Estimates, from a fitted model

Similarly, the ML-estimated photoelectric work function of Mn2O is 0.72 eV.